ML-DFT-r2SCAN gives amorphous C44B41Zr6Mo9 (remark: a learned potential made the glass; the modulus is about 15% above a fully relaxed glass's) an elastic modulus (E) of 211 GPa.